Estimates, from a fitted model

Columns: ML-estimated bulk modulus [GPa]; ML-estimated volume per atom [Å³ per atom]; ML-estimated rigidity modulus [gigapascals]; ML-estimated energy of formation [eV/atom]
Er0.83Y0.17FeO3 186 11.3 85 -2.88
Y6Te2Zn (space group P-62m) 58 28 33.4 -0.85
Tm2AlPd2 98 19.9 35.8 -0.93
Fe0.9Cr0.1 143 12.0 79 0.01
Dy2SrAl2S7 59 22 30.0 -1.98
Li4Ti2Cl10O 19.6 21 11.3 -2.04
NaEuFe4As4 56 17.9 34.0 -0.49
Nd8Ta2Te3O26 145 13.6 63 -3.02
Mn0.0273Ni0.8827Se2 79 18.2 38.4 -0.34
Ba0.92Ni4As3.73Sn8.27 87 21 41.9 -0.36
Gd7LuO12 139 15.5 62 -3.80
TlSrF3 39.8 19.3 18.2 -3.13
CaAgAsO4 81 13.8 32.3 -1.90
Na2H2CClF 21.6 14.4 10.4 -1.33
TiNbGaN 195 13.2 112 -1.07
Nd4I2O9 (space group Pbcn) 105 16.3 43.4 -2.76
K3Fe3Sb4H2O17 (space group Pnna) 96 12.9 45.1 -1.71
TiPbO4 178 12.0 69 -2.09
Bi0.83P0.17 36.3 32 14.3 0.02
Ca5P3O12.46F0.54H0.025 95 12.5 43.6 -3.32
NaSmV2Ni3S10 60 18.8 27.9 -0.99
Eu26Mo10S69 58 22 24.4 -1.52
Ga8O17 180 10.4 77 -1.73
CdH2 28.4 12.4 14.5 0.17